Compound & Method & Remark & Electron barrier [eV] \\
\hline
cubic GeTe(111) covered by Pt$_{2}$B(10-10) & ML-r2SCAN+rVV10 with HSE06 band edges & this method failed a lab check & 0.43 \\
TiO$_{2}$(101) [I4$_{1}$/amd] covered by Fe$_{3}$Si(110) & ML-r2SCAN+rVV10 with HSE06 band edges & this method failed a lab check & 0.18 \\
Fd-3m PrPt2(110) on F-43m InAs(111)A & ML-r2SCAN+rVV10 with HSE06 band edges & this method failed a lab check; 4f levels left out & -0.23 \\
MgAs$_{4}$(100) covered by TiW(110) [bcc (110)], fit 2 & ML-r2SCAN+rVV10 with HSE06 band edges & this method failed a lab check & 0.89 \\
BaSnO$_{3}$(100) covered by YIr$_{2}$(100) & ML-r2SCAN+rVV10 with HSE06 band edges & this method failed a lab check & -0.59 \\
RbLuSe$_{2}$(0001) covered by Hf(10-10) & ML-r2SCAN+rVV10 with HSE06 band edges & this method failed a lab check & 2.73 \\
Fm-3m Au(100) on P21/m TiS3(001) & ML-r2SCAN+rVV10 with HSE06 band edges & this method failed a lab check & 0.23 \\
hexagonal BN(0001) covered by MoP(0001) & ML-r2SCAN+rVV10 with HSE06 band edges & this method failed a lab check & 2.12 \\